Machine-learning estimates, not calculations

| compound | functional | remark | work of separation [J/m²] |
|---|---|---|---|
| Fm-3m Co2MnAl(100) on Ccce AuSn4(010) | ML-estimated r2SCAN+rVV10 | - | 2.6 |
| Pb(111) on top of LaInO₃(010) | ML-estimated r2SCAN+rVV10 | this method failed a lab check: a work of adhesion's change between two substrates | 1.76 |
| LaH₂(111) [Fm3̄m] on Ca₂Nb₂O₇(110) [Fd3̄m] | ML-estimated r2SCAN+rVV10 | this method failed a lab check: work of separation | 1.09 |
| BiO₂(100) [C2/c] on NaAlF₄(010) [Cmcm] | ML-estimated r2SCAN+rVV10 | - | 0.64 |
| KHoS₂(0001) [R3̄m] on SnF₄(001) [I4/mmm] | ML-estimated r2SCAN+rVV10 | - | 0.3 |
| Hf(101̄1) [P6₃/mmc] on SrNbO₃(010) [Pnma] | ML-estimated r2SCAN+rVV10 | - | 2.97 |
| Al₂O₃(100) [C2/m] on SiGe(110) [F4̄3m] | ML-estimated r2SCAN+rVV10 | - | 0.33 |
| SiO₂(100) [P4₁2₁2] on InAs(110) [F4̄3m] | ML-estimated r2SCAN+rVV10 | - | 1.36 |
| Ir(110) [Fm3̄m] on CsHgF₃(100) [Pm3̄m] | ML-estimated r2SCAN+rVV10 | this method failed a lab check: work of separation | 2.41 |
| CoAl(100) [Pm3̄m] on ThOS(001) [P4/nmm] | ML-estimated r2SCAN+rVV10 | this method failed a lab check: work of separation | 3.13 |
| Os(0001) on top of MoO₂(1̄01) | ML-estimated r2SCAN+rVV10 | this method has passed no lab check, and failed one on pairs that react | 1.58 |
| P4/mbm Hf3Ge2(110) on Cmc21 Ge2ON2(100) | ML-estimated r2SCAN+rVV10 | this method failed a lab check: work of separation | 3.98 |
| Ni(001) on top of V-terminated SrVO₃(001) | ML-estimated r2SCAN+rVV10 | this method has passed no lab check, and failed one on pairs that react | 2.25 |
| Zr₃Te(110) [I4̄] on Cu₃Sn(021) [Pmmn] | ML-estimated r2SCAN+rVV10 | - | 3.27 |
| YbIn(111) [Pm3̄m] on Al(111) [Fm3̄m] | ML-estimated r2SCAN+rVV10 | - | 1.62 |
| TiGe₂(001) [Fddd] on Ni₃Se₂(101̄1) [R32] | ML-estimated r2SCAN+rVV10 | - | 1.81 |
| Pt(001) on NbB(010) (CrB structure) | ML-estimated r2SCAN+rVV10 | this method has passed no lab check, and failed one on pairs that react | 5.64 |
| Fd-3m LaRh2(110) on R-3m KPrO2(10-14) | ML-estimated r2SCAN+rVV10 | this method failed a lab check: work of separation | 1.14 |
| Ba₅Nb₄O₁₅(0001) [P3̄m1] on InGaO₃(0001) [P6₃/mmc] | ML-estimated r2SCAN+rVV10 | - | 0.63 |
| TiRu(111) [Pm3̄m] on MoP₂(111) [Cmc2₁] | ML-estimated r2SCAN+rVV10 | - | 4.2 |
| P63/mmc ScTe(10-10) on P63/mmc SrIn2P2(0001) | ML-estimated r2SCAN+rVV10 | this method failed a lab check: work of separation | 0.93 |
| W(100) [Im3̄m] on HgI₂(001) [P4₂/nmc] | ML-estimated r2SCAN+rVV10 | this method failed a lab check: work of separation | 1.86 |
| SrRuO₃(010) [Pnma] on GaAs(100) [F4̄3m] | ML-estimated r2SCAN+rVV10 | this method failed a lab check: work of separation | 2.03 |
| Ti₅Si₃(101̄0) [P6₃/mcm] on Ti(0001) [P6₃/mmc] | ML-estimated r2SCAN+rVV10 | - | 4.39 |
| V₃S(110) [I4̄2m] on BaNb₇O₉(001) [P4/mmm] | ML-estimated r2SCAN+rVV10 | - | 1.78 |
| Fm-3m BaS(100) on Fm-3m K2Se(111) | ML-estimated r2SCAN+rVV10 | - | 0.38 |
| I-42d ZnSnSb2(110) on Fm-3m Mg2Si(110) | ML-estimated r2SCAN+rVV10 | - | 1.49 |
| Cmce Ga(001) on Pm-3m MgAu(110) | ML-estimated r2SCAN+rVV10 | - | 1.55 |
| Fm-3m Co(100) on C2221 BaNb2O6(010) | ML-estimated r2SCAN+rVV10 | this method failed a lab check: work of separation | 0.8 |
| P42/mnm MoO2(100) on R-3m RbHoSe2(0001) | ML-estimated r2SCAN+rVV10 | this method failed a lab check: work of separation | 0.35 |
| Cmcm ZrGe2(001) on Pm-3m MgAg(110) | ML-estimated r2SCAN+rVV10 | - | 1.74 |
| Zn(0001) [P6₃/mmc] on CdS(101̄0) [P6₃mc] | ML-estimated r2SCAN+rVV10 | this method failed a lab check: work of separation | 0.68 |